Estimated by a model fitted to DFT

When a single Sn atom replacing Si immediately neighbouring one C atom in place of a host Si atom in 4H-SiC is calculated with estimated HSE06, the pair binding energy at total charge 0 is 0.19 eV.